A fitted model's guesses for known or invented materials

Calculations on N12H12As4 (P21) with ML-r²SCAN+rVV10 yield a conduction-band effective mass of 1.39 m₀.

Calculations on PrNaHgF$_{6}$ (No. 149) with ML-r2SCAN meta-GGA yield a conduction-band effective mass of 0.76 m₀.

Calculations on Sc$_{2}$S$_{2}$BrCl (No. 25) with ML-r²SCAN+rVV10 yield a conduction-band effective mass of 1.52 m₀.

With ML-r2SCAN meta-GGA, we obtain for Ba$_{2}$H$_{3}$Cl (No. 164) a conduction-band effective mass of 0.61 m₀.

Calculations on BaRa$_{3}$H$_{4}$BrCl$_{3}$ (No. 4) with ML-r2SCAN meta-GGA yield a conduction-band effective mass of 0.71 m₀.

Calculations on SrAg$_{8}$Sn$_{2}$Se$_{8}$ (No. 2) with ML-r2SCAN meta-GGA yield a conduction-band effective mass of 0.32 m₀.

With ML-r²SCAN+rVV10, we obtain for AgTiP2S6 (C2) a conduction-band effective mass of 5.6 m₀.

Calculations on K2PrSbS4 (P-1) with ML-r²SCAN+rVV10 yield a conduction-band effective mass of 0.64 m₀.